Crystal & Space group & Method & Result \\
\hline
Ba3Zn4In3Ag2Ir3 & Pm, monoclinic & ML-r²SCAN & width of hyperbolic range 0.000 eV \\
BaAu2S4 & I4_1/a, tetragonal & ML-r²SCAN & hole polaron mass 2.34 m_e \\
Li3Mn4As12O36 & Cm, monoclinic & ML-r2SCAN+U & gap slope with pressure -9 meV/GPa \\
Hf2SnCu4 & C2/m & ML-r²SCAN & elastic constant (C33) 209 GPa \\
V6SbW2 & I4/mmm, tetragonal & ML-r²SCAN & permittivity at 633 nm (ε1) 1.4 \\
V4GeB2P & P-3m1, trigonal & ML-r²SCAN & mean interband ε2 from 800 to 2500 nm 34.4 \\
LaMoO4 & R-3m, rhombohedral & ML-r2SCAN+U shifted to the HSE06 gap & efficiency of an ideal solar cell 0.5 μm thick by direct absorption 12.0 % \\
ScCuN4 & Pbam, orthorhombic & ML-r²SCAN & interband ε2 (1.25 eV) 14.1 \\